compound, symmetry, system, theory, surface energy [J/m2]
In2RuO6, Pbcn, (001) surface, ML-r2SCAN, 0.98